Within ML-r²SCAN, a TlInCl2(110) slab (No. 198) is found to have a specific surface energy of 0.14 J m⁻².
a SrPtBi2(131) slab (No. 65) was studied in ML-r²SCAN, where its specific surface energy equals 0.46 J m⁻².
Within ML-r2SCAN+rVV10, a Zn3AsTe2(312) slab (No. 44) is found to have a specific surface energy of 0.45 J m⁻².
a Sr2Si(001) slab (No. 62) was studied in ML-r²SCAN, where its specific surface energy equals 0.62 J m⁻².